Surrogate-model predictions

cubic Y2O3 (Ia-3), B on Y's site next to interstitial Ni by ML-predicted HSE -> pairing energy (energy released on pairing) for B_{Y}^1- + Ni_{i}^0 → (B_{Y}-Ni_{i})^1- 1.39 eV
m-hafnia, interstitial Cu complexed with an O vacancy defect by surrogate HSE -> pairing energy (energy released on pairing) for Vac_{O}^0 + Cu_{i}^1- → (Vac_{O}-Cu_{i})^1- 1.49 eV
fluorite calcium fluoride, interstitial Li complexed with substitutional Ti on the Ca site by ML-HSE -> pairing energy (energy released on pairing) for Ti_{Ca}^0 + Li_{i}^1+ → (Ti_{Ca}-Li_{i})^1+ 0.46 eV
2H-MoS2 (P63/mmc), Ca on Mo's site next to In on Mo's site by ML-predicted HSE -> pairing energy (energy released on pairing) for neutral defects 0.79 eV